{"formula": "Rb2TlYF6", "sg": "Imm2", "xc": "ML-r2SCAN", "me* [m0]": 1.0}
{"formula": "NaLi2SF", "sg": "P3m1", "xc": "ML-r²SCAN+rVV10", "me* [m0]": 0.4}
{"formula": "orthorhombic NaPtSbS2", "sg": "Pca2_1, no. 29", "xc": "ML-r²SCAN, over all directions", "me* [m0]": 0.4}
{"formula": "Na4TiCu3O6", "sg": "Iba2", "xc": "ML-r²SCAN+U", "me* [m0]": 2.0}
{"formula": "orthorhombic Ba2TaO3N", "sg": "Cmcm, no. 63", "xc": "ML-r2SCAN", "me* [m0]": 0.4}
{"formula": "monoclinic Mn2InNi4BiO10", "sg": "P2_1, no. 4", "xc": "ML-r²SCAN+U", "me* [m0]": 2.4}
{"formula": "monoclinic Sc2AlFeO6", "sg": "P2/c, no. 13", "xc": "ML-r²SCAN+U", "me* [m0]": 23}
{"formula": "Cr2CuO2F", "sg": "R32", "xc": "ML-r2SCAN", "me* [m0]": 1.3}
{"formula": "rhombohedral LiAlO2", "sg": "R-3m, no. 166", "xc": "ML-r²SCAN+U", "me* [m0]": 0.5}
{"formula": "monoclinic CsTl2TeF", "sg": "P2_1/m, no. 11", "xc": "ML-r²SCAN+rVV10", "me* [m0]": 0.3}
{"formula": "monoclinic C9H17NO4", "sg": "P2_1, no. 4", "xc": "ML-r²SCAN+rVV10", "me* [m0]": 7}
{"formula": "triclinic C12H10Br4Fe2N4", "sg": "P-1, no. 2", "xc": "ML-r²SCAN+rVV10", "me* [m0]": 14}
{"formula": "rhombohedral NaTaN2", "sg": "R-3m, no. 166", "xc": "ML-r²SCAN+rVV10", "me* [m0]": 0.6}
{"formula": "triclinic H11C16N6O2", "sg": "P-1, no. 2", "xc": "ML-r2SCAN", "me* [m0]": 6}
{"formula": "rhombohedral Sn18H18N4O4", "sg": "R3c, no. 161", "xc": "ML-r²SCAN+rVV10", "me* [m0]": 0.8}
{"formula": "SrPbHf2O6", "sg": "Imm2", "xc": "ML-r2SCAN", "me* [m0]": 0.6}
{"formula": "triclinic BeZnS2", "sg": "P1, no. 1", "xc": "ML-r2SCAN", "me* [m0]": 0.5}
{"formula": "InGa3S6", "sg": "P212121", "xc": "ML-r²SCAN+rVV10", "me* [m0]": 0.3}
{"formula": "orthorhombic Zn4SiN4", "sg": "Pbca, no. 61", "xc": "ML-r2SCAN", "me* [m0]": 0.22}
{"formula": "monoclinic Ca3La2UP6", "sg": "C2/c, no. 15", "xc": "ML-r²SCAN+rVV10", "me* [m0]": 12}
{"formula": "orthorhombic Sr2ZnSiS5", "sg": "Pmmn, no. 59", "xc": "ML-r²SCAN+rVV10", "me* [m0]": 0.6}
{"formula": "triclinic Li2Cr2O7", "sg": "P-1, no. 2", "xc": "ML-r2SCAN", "me* [m0]": 15}
{"formula": "YTaSnTe7As2Pb", "sg": "P4", "xc": "ML-r²SCAN+rVV10", "me* [m0]": 0.4}
{"formula": "monoclinic Cu2Cr2GeO6", "sg": "C2/m, no. 12", "xc": "ML-r²SCAN+U", "me* [m0]": 1.4}
{"formula": "monoclinic Sm3SbO3", "sg": "C2/m, no. 12", "xc": "ML-r2SCAN", "me* [m0]": 2.3}
{"formula": "Sr3BiN", "sg": "P63/mmc", "xc": "ML-r²SCAN+rVV10", "me* [m0]": 0.17}
{"formula": "FeLaCuTeSeS", "sg": "Pnma", "xc": "ML-r²SCAN+rVV10", "me* [m0]": 3}
{"formula": "K6Pu3FeCl20", "sg": "Cc", "xc": "ML-r²SCAN+U+rVV10", "me* [m0]": 25}
{"formula": "orthorhombic ordered Cs0.5K0.5PaO3", "sg": "Cmcm, no. 63", "xc": "ML-r²SCAN+rVV10", "me* [m0]": 15}
{"formula": "orthorhombic Zn2TiO4", "sg": "Pnnm, no. 58", "xc": "ML-r2SCAN", "me* [m0]": 1.5}
{"formula": "RbErV2O7", "sg": "P21/c", "xc": "ML-r2SCAN", "me* [m0]": 5}
{"formula": "Cs4Ru(CN)6", "sg": "C2/m", "xc": "ML-r²SCAN+rVV10", "me* [m0]": 5}